CoCrTiS$_{4}$ (Ima2); ML-HSE; predicted band gap E$_{g}$ 0.7 eV